# Approximate values from a learned model for known or invented materials (not simulated directly)

[ML-r²SCAN+rVV10] non-crystalline Si0.69Al0.26Sr0.05O0.728N0.728 (remark: a learned potential made the glass): dens. = 2.97 g cm⁻³
[ML-r²SCAN+rVV10] amorphous Si47Ga39Zr14 oxide (remark: a learned potential made the glass): dens. = 3.54 g cm⁻³
[ML-r²SCAN+rVV10] non-crystalline (Nb2O5)0.395(Y2O3)0.155(HfO2)0.295(ZrO2)0.155 (remark: a learned potential made the glass): dens. = 5.68 g cm⁻³
[ML-r²SCAN+rVV10] non-crystalline Al54Sn13Se33 (at.%) (remark: a learned potential made the glass): dens. = 3.97 g cm⁻³
[ML-r²SCAN+rVV10] non-crystalline As24Sb21Se55 (at.%) (remark: a learned potential made the glass): dens. = 4.86 g cm⁻³
[ML-r²SCAN+rVV10] non-crystalline Si0.64B0.36O1.56N0.173 (remark: a learned potential made the glass): dens. = 2.13 g cm⁻³
[ML-r²SCAN+rVV10] non-crystalline (BaO)0.491(Y2O3)0.17(ZrO2)0.246(HfO2)0.094 (remark: a learned potential made the glass): dens. = 5.55 g cm⁻³
[ML-r²SCAN+rVV10] non-crystalline (TiO2)0.592(Ta2O5)0.303(Bi2O3)0.106 (remark: a learned potential made the glass): dens. = 6.59 g cm⁻³
[ML-r²SCAN+rVV10] non-crystalline (MgO)0.675(B2O3)0.325 (remark: a learned potential made the glass): dens. = 2.62 g cm⁻³
[ML-DFT (r2SCAN)] amorphous Al44Ni28Fe13Ta15 (remark: a learned potential made the glass): dens. = 7.66 g cm⁻³
[ML-r²SCAN+rVV10] non-crystalline Cu14As8Te78 (at.%) (remark: a learned potential made the glass): dens. = 5.78 g cm⁻³
[ML-r²SCAN+rVV10] amorphous Fe79W21 oxide (remark: a learned potential made the glass): dens. = 5.57 g cm⁻³
[ML-r²SCAN+rVV10] amorphous Fe56Hf44 oxynitride with 13% N (remark: a learned potential made the glass): dens. = 7.64 g cm⁻³
[ML-r²SCAN+rVV10] amorphous Zn56Hf33Co11 oxide (remark: a learned potential made the glass): dens. = 7.28 g cm⁻³
[ML-DFT (r2SCAN)] a-Ni68Zr10B22 (at.%) (remark: a learned potential made the glass): dens. = 8.13 g cm⁻³
[ML-DFT (r2SCAN)] amorphous Mo39Si61 (remark: a learned potential made the glass): dens. = 6.54 g cm⁻³
[ML-r²SCAN+rVV10] non-crystalline (SiO2)0.802(Ga2O3)0.13(SnO2)0.068 (remark: a learned potential made the glass): dens. = 2.89 g cm⁻³
[ML-r²SCAN+rVV10] non-crystalline (ZnO)0.58(ZrO2)0.42 (remark: a learned potential made the glass): dens. = 5.54 g cm⁻³
[ML-r²SCAN+rVV10] non-crystalline Ge7Si29Se64 (at.%) (remark: a learned potential made the glass): dens. = 3.40 g cm⁻³
[ML-r²SCAN+rVV10] B0.56Si0.27P0.17O1.805 glass (remark: a learned potential made the glass): dens. = 2.11 g cm⁻³
[ML-r²SCAN+rVV10] non-crystalline (B2O3)0.6(SiO2)0.208(TiO2)0.192 (remark: a learned potential made the glass): dens. = 2.14 g cm⁻³
[ML-r²SCAN+rVV10] non-crystalline (SiO2)0.586(B2O3)0.178(Al2O3)0.096(WO3)0.14 (remark: a learned potential made the glass): dens. = 2.74 g cm⁻³
[ML-r²SCAN+rVV10] amorphous Sb18Y43P16Se23 (remark: a learned potential made the glass): dens. = 5.20 g cm⁻³
[ML-r²SCAN+rVV10] non-crystalline (TiO2)0.742(Nb2O5)0.226(Ta2O5)0.031 (remark: a learned potential made the glass): dens. = 4.40 g cm⁻³